ML estimates for materials that may not exist (not calculations)

When TaOsNi (Amm2) is calculated with ML-r²SCAN, the solar absorptance αs (opaque) is 39 %.

When La₃BSe₄ (Cmmm) is calculated with ML-r2SCAN+rVV10, the volume-specific absorption cross-section σ_abs/V of a small sphere in H₂O (400–700 nm) is 11 μm²/μm³.